Surrogate-model predictions for real and hypothetical materials (not first-principles results).

Calculations on a hexagonal AlN(10-10)/cubic InAs(110) junction with ML-r2SCAN+rVV10 with HSE06 band edges yield a conduction offset (film less substrate) of 3.34 eV.
Calculations on V$_2$CO [No. 123] with ML-r2SCAN meta-GGA yield a reflectance (dip in reflectance) of 35.4 %.
With ML-HSE06+D3, we obtain for Ho$_2$SiCl$_2$ [No. 166] (remark: 4f moments left out) a net moment of 0.000 μB per atom.
With ML-r2SCAN meta-GGA, we obtain for Pt6AuC3 [P1] a reflectance (650 nm) of 57.3 %.
With ML-r2SCAN + SOC, we obtain for YInF6 [P21/c] a valence spin splitting of 0.00 meV.
With ML-r2SCAN meta-GGA, we obtain for Sc2Pt2Al3Si [Cm] a daylight through a 10 nm film of 22.8 %.
Calculations on CaIr6Si [P-6m2] with ML-r2SCAN meta-GGA yield a states at Fermi level with spin-orbit coupling of 0.75 per eV per atom.
With ML-r2SCAN meta-GGA, we obtain for In3Ni2Sb5Pd2 [Pmc21] an interband ε2 (0.75 eV) of 57.